Formula	Symmetry	Case	Functional	Remark	Result
AgInSn2SiN4	P21/c	-	ML-hybrid DFT (HSE06)	-	estimated band gap 1.53 eV
CsAuCl3 (001) (I4/mmm) on a BN (0001) (P63/mmc) substrate	-	-	ML-r2SCAN+rVV10	this method failed a lab check	work of separation 0.24 J/m²
Ba4PdO6	R-3c	(11-20) surface	an ML model of the study of adsorption in HSE06 (starting from r2SCAN's structures)	-	adsorption energy of H by HSE06 -1.21 eV
NdTe2S	Cmcm	(021) surface	ML-r2SCAN+rVV10	-	surface energy 0.37 J/m2
CuSiO4	Cmmm	(100) surface	ML-DFT (r2SCAN)	-	surface energy 0.72 J/m2
amorphous Ge24.7Ta7.4O67.9	-	-	ML-r2SCAN with HSE06's shift	a learned potential made the glass; this method failed a lab check	estimated Tauc gap 5.06 eV
Nb3Fe8Ir	R3m	-	ML-DFT (r2SCAN)	-	plasma frequency 2.44 eV
Pt	-	dilute solid solution of silicon	ML-DFT (r2SCAN)	-	heat of solution from its element -1.40 eV